Neither calculated nor measured, every value below is a machine-learned model's estimate of what the named method would find. Some random noise has been added.

[ML-predicted r2SCAN] The dopant segregation energy for one Li atom in an interstitial position at the interface that Si(001) forms with ZrCr2 (remark: an idealized interface) is about -1.12 eV.
For one Sc atom in an interstitial position at the junction of V5Si3 and SiGe(110) (remark: an idealized interface), the interface segregation energy (lowest-energy interface site minus semiconductor bulk site) at the ML-predicted r2SCAN level of theory is about -2.3 eV.
Note that the ML-predicted r2SCAN interfacial segregation energy for the Be-on-Ge substitution at the interface that Ge(110) forms with TiSi (FeB type) (remark: an idealized interface) is about -0.7 eV.
The dopant segregation energy for one Fe atom in an interstitial position sitting between the La film and the Ge(110) surface (remark: an idealized interface), according to ML-predicted r2SCAN, is -2.53 eV.
For the interfacial dopant segregation energy for an extra Fe atom between lattice sites at the buried interface of Al-covered Si(110) (remark: an idealized interface), the ML-predicted r2SCAN value is -2.8 eV.
The segregation energy per atom (most stable interface position minus a position inside the semiconductor) obtained with ML-predicted r2SCAN for one H atom in an interstitial position at the interface of AuGa on SiGe(110) (remark: an idealized interface) is -1.3 eV.
